WRh3/Si(111) interface, with Be segregation; ML-r2SCAN with HSE06 band edges (remark: this method failed a lab check); barrier height Φ_Bn 0.70 eV
NaSrIrH6 (F-43m); ML-r2SCAN; modulus of rigidity 24.7 GPa
Ba2Sr4Tm3Ta3O18 (Pc, #7), magnesium-for-thulium substitution; ML-r2SCAN with HSE06 band edges (remark: further charges may be stable; 4f levels left out); trap level E_t − E_v (0/-) 1.00 eV
AgAu2 (100) surface (Fd-3m, #227); ML-RPBE; RPBE ΔE_ads(*H) 0.17 eV
NiZr2O5 (P21/c); ML-r2SCAN+U; bulk modulus B_0 181 GPa
CoRhPd (I4mm, #107); ML-HSE06; predicted electronic band gap 0.00 eV
CaScAlZn4S8 (P-4, #81), holmium-for-aluminum substitution; ML-HSE06 (remark: further charges may be stable; 4f levels left out); trap level E_t − E_v (+/0) 0.35 eV
K5SrNbP4 (Pmmm, #47); ML-HSE06; predicted electronic band gap 1.88 eV